Estimated by a model fitted to DFT

Formula; Space group; System; Functional; Migration barrier [eV]
SiC; P6_3mc; vacancy-mediated vanadium diffusion on the silicon sublattice, 4H, -1 charge state; estimated DFT (r2SCAN); 4.59